Crystal  Space group  System  Method  Remark  Result
Al3O3N  R-3m  C on O's site  ML-r²SCAN with HSE06 band edges  further charges may be stable  (+1/0) charge transition level above the VBM 2.3 eV
In(101) (I4/mmm) on SrBi2Ta2O9(110) (Cmc2_1)  -  -  ML-r²SCAN+rVV10  this method failed a lab check  work of separation (WoS) 0.7 J/m^2
AgAlSi2P4  Pc  (010) surface  ML-r²SCAN+rVV10  -  E_vac − E_VBM 5.6 eV
NaSbO3/Sr0.5Pb0.5Hf0.75Ti0.25O3 on Ba0.5Sr0.5TiO3(001)  -  -  an ML model of a dielectric-dependent hybrid+SOC  this method failed a lab check  valence band lineup (NaSbO3 measured from Sr0.5Pb0.5Hf0.75Ti0.25O3) -1.7 eV
C7H13O8N  P1, triclinic  -  ML-r²SCAN  -  formation enthalpy -0.7 eV per atom
amorphous La50Al25Cu13Si12 oxide  -  -  ML-r²SCAN+rVV10  a learned potential made the glass  formation energy E_f -3.3 eV per atom
Mg7CrFe3O12  I-4  -  ML-r²SCAN+U  -  CBM effective mass 8 m₀
HfPoCSeS  R-3, rhombohedral  -  ML-r²SCAN  -  εs 27
non-crystalline Al0.56Ga0.35S0.09  -  -  ML-r²SCAN with HSE06's shift  a learned potential made the glass; this method failed a lab check  predicted Tauc-plot optical bandgap 1.7 eV
Nb2In2C  P-3m1  -  ML-r²SCAN+rVV10  -  predicted electronic band gap 0.0 eV
Sr2Ag2HfSe5  C2/m, monoclinic  -  ML-HSE06 with spin-orbit coupling  -  predicted electronic band gap 0.8 eV
ordered LaAl0.5Ga1.5  Pmm2, orthorhombic  -  ML-r²SCAN  -  ħω_p 3.4 eV